Q: What does ML-r²SCAN give for W3Pt3PdFe8Ta (I-4m2, No. 119)?
A: The shear modulus is 86 GPa.

Q: What does an ML model of the study of adsorption in HSE06+D4 (starting from r²SCAN's structures) give for HfTaN2(001) (P4/nmm, No. 129)?
A: The adsorption energy E_ads of CO calculated using HSE06 with the D4 dispersion correction is -1.3 eV.

Q: What does ML-r²SCAN with HSE06 band edges give for a Vac_P center in Al2InP3 (Cc, No. 9) (remark: further charges may be stable)?
A: The (+/0) donor level above the valence band is 1.5 eV.

Q: What does ML-r²SCAN give for amorphous Ga0.59Y0.41O0.689N0.541 (remark: a learned potential made the glass)?
A: The static relative permittivity ε_r is 17.

Q: What does ML-HSE06 give for Mo3U3Y4O24(112) (P4/mmm, No. 123) (from the bulk band edges)?
A: The ionization energy is 8.1 eV.

Task: estimate the ML-r²SCAN with HSE06 band edges result for CuS on diamond(110) (remark: this method failed a lab check).
Answer: electron injection barrier 3.7 eV

Q: What does ML-r²SCAN+rVV10 give for ordered WTe0.5Se1.5(11-20) (P3m1, No. 156)?
A: The specific surface energy is 1.5 J/m^2.

Q: What does ML-r²SCAN give for CuAg5Pd8Au5 (Amm2)?
A: The E_form is -0.1 eV per atom.

Q: What does ML-r²SCAN+rVV10 give for the (110) surface of TmCoO3 (Pnma)?
A: The specific surface energy is 2.4 J/m^2.

Q: What does ML-r²SCAN+U and HSE06 give for V2MgF12 (R-3, No. 148)?
A: The static ε_r is 5.4.

Task: estimate the ML-r²SCAN+rVV10 with HSE06 band edges result for a Mo5Ge3(101) contact on LaSF(001) (remark: this method failed a lab check).
Answer: electron injection barrier -0.1 eV

Task: estimate the ML-HSE06 result for lanthanum pyrosilicate (C2/m, No. 12).
Answer: predicted band-gap energy 6.2 eV

Task: estimate the ML-r²SCAN result for an amorphous SiO2/HfO2 stack with an oxide layer whose cations are 75% neodymium and 25% magnesium (remark: a learned potential made the glass; this method failed a lab check; the HfO2 is largely crystalline).
Answer: ΔV_th -0.54 V

Task: estimate the ML-r²SCAN with HSE06 band edges result for a W_Ta center in TaGaCa2O6 (I4/m, No. 87) (remark: further charges may be stable).
Answer: (0/-) acceptor level above the valence band 4.5 eV

Task: estimate the ML-r²SCAN result for RuCuBaF7 (Cc, No. 9).
Answer: high-frequency dielectric constant 3.4

Task: estimate the ML-r²SCAN result for the (10-11) surface of Ti3Ru2CuAg3 (P-62m).
Answer: specific surface energy 1.7 J/m^2